Q: What does ML-r2SCAN+rVV10 with HSE06 band edges give for a rhombohedral ZnPdF6(01-12)/orthorhombic CsPbBr3(010) stack?
A: The band offset VBM(ZnPdF6) − VBM(CsPbBr3) is -3.68 eV.

Task: estimate the ML-r2SCAN+rVV10 with HSE06 band edges result for a cubic Cs2PtCl6(100)/La2GeS5(100) (P21/c) stack.
Answer: band offset VBM(Cs2PtCl6) − VBM(La2GeS5) -1.24 eV

Task: estimate the ML-r2SCAN+rVV10 with HSE06 band edges result for a cubic MnS(100)/orthorhombic Ag2O3(010) stack.
Answer: band offset VBM(MnS) − VBM(Ag2O3) 0.71 eV

Q: What does ML-r2SCAN+rVV10 with HSE06 band edges give for a rhombohedral RbLuO2(10-14)/monoclinic TiS3(001) stack?
A: The band offset VBM(RbLuO2) − VBM(TiS3) is 0.06 eV.

Q: What does ML-r2SCAN+rVV10 with HSE06 band edges give for I4/mmm Ba2HfS4(001) on Fm-3m Li2O(111), fit 2?
A: The band offset VBM(Ba2HfS4) − VBM(Li2O) is 0.67 eV.

Task: estimate the ML-r2SCAN+rVV10 with HSE06 band edges result for a cubic YN(100)/tetragonal In2S3(001) stack.
Answer: band offset VBM(YN) − VBM(In2S3) 1.00 eV

Q: What does ML-r2SCAN+rVV10 with HSE06 band edges give for a rhombohedral RbIO3(11-20)/tetragonal Ba2CaWO6(001) stack?
A: The band offset VBM(RbIO3) − VBM(Ba2CaWO6) is -0.11 eV.

Q: What does ML-r2SCAN+rVV10 with HSE06 band edges give for a cubic NaBr(100)/zircon-type HfSiO4(101) stack?
A: The band offset VBM(NaBr) − VBM(HfSiO4) is 0.86 eV.

Task: estimate the ML-r2SCAN+rVV10 with HSE06 band edges result for a tetragonal Ga2AsP(100) [zincblende (110)]/cubic ScPdSb(110) stack.
Answer: band offset VBM(Ga2AsP) − VBM(ScPdSb) -0.84 eV

Q: What does ML-r2SCAN+rVV10 with HSE06 band edges give for an orthorhombic SnWO4(100)/tetragonal Ba2ZrO4(001) stack?
A: The band offset VBM(SnWO4) − VBM(Ba2ZrO4) is 0.46 eV.

Q: What does ML-r2SCAN+rVV10 with HSE06 band edges give for Pnnm FeSe2(010) on Pnma SrHfO3(010)?
A: The band offset VBM(FeSe2) − VBM(SrHfO3) is 1.52 eV.

Task: estimate the ML-r2SCAN+rVV10 with HSE06 band edges result for a hexagonal MoS2(0001)/rhombohedral AgScO2(0001) stack.
Answer: band offset VBM(MoS2) − VBM(AgScO2) -0.46 eV

Task: estimate the ML-r2SCAN+rVV10 with HSE06 band edges result for Pnma CuSbS2(001) on Fd-3m Si(111), fit 3.
Answer: band offset VBM(CuSbS2) − VBM(Si) -0.33 eV

Q: What does ML-r2SCAN+rVV10 with HSE06 band edges give for an orthorhombic La2TiO5(100)/spinel ZnCr2O4(110) stack, fit 2?
A: The band offset VBM(La2TiO5) − VBM(ZnCr2O4) is -1.02 eV.

Task: estimate the ML-r2SCAN+rVV10 with HSE06 band edges result for a rhombohedral Sb2TeSe2(0001)/orthorhombic Zn2SnO4(011) [spinel (111)] stack, fit 2.
Answer: band offset VBM(Sb2TeSe2) − VBM(Zn2SnO4) 1.45 eV

Task: estimate the ML-r2SCAN+rVV10 with HSE06 band edges result for a cubic CdS(111)A/orthorhombic AlInN2(100) [wurtzite (11-20)] stack.
Answer: band offset VBM(CdS) − VBM(AlInN2) -0.30 eV

Task: estimate the ML-r2SCAN+rVV10 with HSE06 band edges result for an orthorhombic GdAlO3(100)/rhombohedral NaLuS2(0001) stack (remark: 4f levels left out).
Answer: band offset VBM(GdAlO3) − VBM(NaLuS2) -3.05 eV

Q: What does ML-r2SCAN+rVV10 with HSE06 band edges give for a SiO2(001) (I-42d)/tetragonal LiOH(001) stack?
A: The band offset VBM(SiO2) − VBM(LiOH) is -1.21 eV.

Q: What does ML-r2SCAN+rVV10 with HSE06 band edges give for P-3m1 HfS2(0001) on Pnma Ca2GeO4(101)?
A: The band offset VBM(HfS2) − VBM(Ca2GeO4) is -0.49 eV.

Task: estimate the ML-r2SCAN+rVV10 with HSE06 band edges result for a rhombohedral ScBO3(10-11)/4H SiC(10-10) stack.
Answer: band offset VBM(ScBO3) − VBM(SiC) -2.89 eV

Q: What does ML-r2SCAN+rVV10 with HSE06 band edges give for P21/c SrNb2O6(010) on F-43m ErNiSb(110) (remark: 4f levels left out)?
A: The band offset VBM(SrNb2O6) − VBM(ErNiSb) is -4.15 eV.

Task: estimate the ML-r2SCAN+rVV10 with HSE06 band edges result for a normal spinel MgIn2S4(100)/orthorhombic perovskite NdGaO3(001) stack (remark: 4f levels left out).
Answer: band offset VBM(MgIn2S4) − VBM(NdGaO3) 1.26 eV

Task: estimate the ML-r2SCAN+rVV10 with HSE06 band edges result for Pnma Ca2Ge(100) on Fm-3m SrO(100).
Answer: band offset VBM(Ca2Ge) − VBM(SrO) 3.92 eV

Task: estimate the ML-r2SCAN+rVV10 with HSE06 band edges result for an orthorhombic SrSnO3(010)/emplectite BiCuS2(001) stack.
Answer: band offset VBM(SrSnO3) − VBM(BiCuS2) -1.39 eV